The numbers that follow are not calculations or measurements: all are machine-learned estimates of what the specified method would give. Some random noise has been added.

Going by surrogate HSE06, the pair stabilization energy (energy saved by combining two neutral defects into a neutral complex) for the nearest-neighbour pair of interstitial F and one Pd atom in place of a host Sr atom in SrTiO3 should be 3.5 eV.
What does surrogate HSE06 give for the pair stabilization energy (energy saved by combining two neutral defects into a neutral complex) of a single P atom replacing O and an extra Al atom between lattice sites side by side in quartz-type GeO2? 3.55 eV.
For a system consisting of a pair of adjacent defects in C comprising one F atom in an interstitial position and an interstitial Ag atom, the surrogate HSE06 neutral-pair binding energy (positive when the pair is more stable than its separate neutral parts) is 4.57 eV.
The surrogate HSE06 prediction for the defect-pair binding energy (all species neutral, positive for attraction) of Hf substituting for W directly beside O at a site normally held by Se in bulk 2H-WSe2 is 0.8 eV.
Surrogate HSE06 puts the defect-pair binding energy (all species neutral, positive for attraction) for one Te atom in place of a host C atom in the first coordination shell of Al at an interstitial site in 3C-SiC at about -0.68 eV.
